Estimates for ideal, clean interfaces

ML-estimated r2SCAN+rVV10 gives cubic ZrOS(100) grown on cubic TiPtSn(100) an ideal work of separation (W_sep) of 1.52 J m-2.
ML-estimated r2SCAN+rVV10 gives tetragonal NbPd3(101) grown on hexagonal Sr(10-11) an ideal work of separation (W_sep) of 2.7 J m-2.
ML-estimated r2SCAN+rVV10 gives hexagonal YGa2(10-11) grown on cubic Rb2PtCl6(110) (remark: this method failed a lab check: work of separation) an ideal work of separation (W_sep) of 1.17 J m-2.
ML-estimated r2SCAN+rVV10 gives cubic NdSb(100) grown on cubic HfPdSn(100) (remark: this method failed a lab check: work of separation) an ideal work of separation (W_sep) of 2 J m-2.
ML-estimated r2SCAN+rVV10 gives trigonal Ta2N(0001) grown on tetragonal Cu2CdSnTe4(001) (remark: this method failed a lab check: work of separation) an ideal work of separation (W_sep) of 2.63 J m-2.
ML-estimated r2SCAN+rVV10 gives cubic NbN(100) grown on cubic CoGa(110) an ideal work of separation (W_sep) of 2.32 J m-2.
ML-estimated r2SCAN+rVV10 predicts that tetragonal PdHg(110) grown on cubic VRh3(110) has an ideal work of separation (W_sep) of 2.98 J m-2.
ML-estimated r2SCAN+rVV10 predicts that Pm-3m Pd3Sn(100) on R-3m NaTmS2(10-14) (remark: this method failed a lab check: work of separation) has an ideal work of separation (W_sep) of 1.69 J m-2.
ML-estimated r2SCAN+rVV10 predicts that tetragonal Sn(101) grown on rhombohedral NdAlO3(0001) (remark: this method failed a lab check: work of separation) has an ideal work of separation (W_sep) of 0.68 J m-2.
ML-estimated r2SCAN+rVV10 gives cubic VN(100) grown on hexagonal YbSi2(10-11) an ideal work of separation (W_sep) of 1.34 J m-2.
ML-estimated r2SCAN+rVV10 gives cubic Ag(111) grown on orthorhombic SrSn(010) an ideal work of separation (W_sep) of 1.12 J m-2.
ML-estimated r2SCAN+rVV10 predicts that TiAl(101) on BaO-ended BaTiO3(001) (cubic perovskite structure) (remark: this method failed a lab check: a work of adhesion's change between two substrates) has a separation work of 0.63 J m-2.
ML-estimated r2SCAN+rVV10 predicts that Pm-3n Nb3Ge(100) on R-3c Ni3C(11-23) has an ideal work of separation (W_sep) of 4.33 J m-2.
ML-estimated r2SCAN+rVV10 predicts that Fm-3m Ir2P(100) on I4/mcm CuAl2(101) has an ideal work of separation (W_sep) of 5.18 J m-2.
ML-estimated r2SCAN+rVV10 predicts that cubic Mo(111) grown on orthorhombic ZrGe2(010) has an ideal work of separation (W_sep) of 3.91 J m-2.
ML-estimated r2SCAN+rVV10 gives tetragonal Mn2Au(001) grown on cubic Ir(110) an ideal work of separation (W_sep) of 5.08 J m-2.
ML-estimated r2SCAN+rVV10 gives Ce(001)/SiO2(0001) (quartz type) (remark: this method failed a lab check: a work of adhesion's change between two substrates) a separation work of 0.4 J m-2.
ML-estimated r2SCAN+rVV10 predicts that cubic Cu(100) grown on orthorhombic YF3(111) (remark: this method failed a lab check: work of separation) has an ideal work of separation (W_sep) of 0.6 J m-2.
ML-estimated r2SCAN+rVV10 gives cubic TlBr(100) grown on cubic ZnS(110) an ideal work of separation (W_sep) of 0.4 J m-2.
ML-estimated r2SCAN+rVV10 gives monoclinic XeF4(10-2) grown on cubic KZnF3(110) an ideal work of separation (W_sep) of 0.65 J m-2.
ML-estimated r2SCAN+rVV10 predicts that hexagonal Ti2AlN(0001) grown on rhombohedral Ti8C5(01-12) has an ideal work of separation (W_sep) of 3.95 J m-2.
ML-estimated r2SCAN+rVV10 gives Fm-3m Al(111) on R-3c Ni3C(01-12) an ideal work of separation (W_sep) of 4.38 J m-2.
ML-estimated r2SCAN+rVV10 gives Pm-3m NiAl(110) on Fm-3m LaTe(100) an ideal work of separation (W_sep) of 1.47 J m-2.
ML-estimated r2SCAN+rVV10 gives tetragonal YSi2(001) grown on cubic Ag(100) an ideal work of separation (W_sep) of 2.52 J m-2.
ML-estimated r2SCAN+rVV10 predicts that cubic LiTl(100) grown on tetragonal BiOBr(001) (remark: this method failed a lab check: work of separation) has an ideal work of separation (W_sep) of 0.74 J m-2.
ML-estimated r2SCAN+rVV10 predicts that I4/mmm TiAl3(001) on P-3m1 Rb2PtC2(10-10) (remark: this method failed a lab check: work of separation) has an ideal work of separation (W_sep) of 0.52 J m-2.
ML-estimated r2SCAN+rVV10 gives cubic CaS(100) grown on trigonal MgAl2C2(0001) an ideal work of separation (W_sep) of 0.67 J m-2.
ML-estimated r2SCAN+rVV10 predicts that orthorhombic Cu3Sn(001) grown on trigonal Sm2O2S(0001) (remark: this method failed a lab check: work of separation) has an ideal work of separation (W_sep) of 0.6 J m-2.
ML-estimated r2SCAN+rVV10 predicts that cubic YZn(110) grown on rhombohedral AlF3(11-20) (remark: this method failed a lab check: work of separation) has an ideal work of separation (W_sep) of 1.44 J m-2.
ML-estimated r2SCAN+rVV10 predicts that Bi(0001) on TiB(101) (FeB structure) (remark: this method has passed no lab check, and failed one on pairs that react) has a separation work of 1.54 J m-2.
ML-estimated r2SCAN+rVV10 gives Zr(0001)/fluorite-type BaF2(111) (remark: this method failed a lab check: a work of adhesion's change between two substrates) a separation work of 0.86 J m-2.
ML-estimated r2SCAN+rVV10 gives Fm-3m Cu(111) on I41/amd Sn(100) an ideal work of separation (W_sep) of 2.06 J m-2.